{"compound": "InAlP₂ (001) contacted by NbC", "method": "ML-DFT-r2SCAN", "interface energy E_int [J/m²]": 0.62}
{"compound": "Ga₂AsP (001) contacted by Ta₃Sn", "method": "ML-DFT-r2SCAN", "interface energy E_int [J/m²]": 0.64}